ErIO5 [C222_1, no. 20] was studied in ML-PBE0, where its optical dielectric constant equals 3.39.
Within ML-HSE06, on the structure from r²SCAN+U, CaYFeSbO6 [P-1, no. 2] is found to have an optical dielectric constant of 3.88.
Within ML-HSE06, Y2NiSiO6 [Cmc2_1, no. 36] is found to have an optical dielectric constant of 3.51.
Within ML-r²SCAN, RbCu3Se2 [P4/n, no. 85] is found to have an optical dielectric constant of 7.39.
BaInO3 [R-3] was studied in ML-HSE06, where its optical dielectric constant equals 3.87.
Within ML-r²SCAN, ZrMo4O14 [P-1, no. 2] is found to have an optical dielectric constant of 4.69.
Within ML-r²SCAN and HSE06, Sr7CaY6RuF37 [P21/m] is found to have an optical dielectric constant of 2.36.
Within ML-r²SCAN+U and HSE06, Hf3V4FeO10 [P1, no. 1] is found to have an optical dielectric constant of 5.47.